Calculated results with some random noise added

formula & system & method & remark & binding energy (positive if they attract) (Nb_Hf(+1) + N_i(-1) → Nb_Hf–N_i(0)) [eV] \\
\hline
monoclinic HfO$_2$ & (Nb$_\text{Hf}$–N$_\text{i}$) defect complex & approximate HSE06 hybrid DFT & Nb_Hf–N_i can rearrange into a lower defect; N_i can rearrange into a lower defect & 0.87 \\